Learned estimates of DFT results for materials that may not exist:

## film of a-Ti0.9Dy0.1O1.67N0.19 on 3C-SiC
ML-r2SCAN with hybrid band edges results
remark: a learned potential made the glass; this method failed a lab check; 4f levels left out
electron barrier: 0.67 eV

## HfZr3O8 (I-42m), Nb on the Zr site (Nb_Zr)
ML-HSE06 results
remark: further charges may be stable
transition level above valence band (+1/0): 3.98 eV

## fcc Cu (100)/cubic AlAs (110) interface
ML-r2SCAN+rVV10 with HSE06 band edges results
remark: this method failed a lab check
electron barrier: 0.85 eV

## ScRu3 (P-6m2), vacancy-mediated Ru self-diffusion, path: the easiest
ML-r2SCAN on a learned potential's paths results
migration barrier: 1.49 eV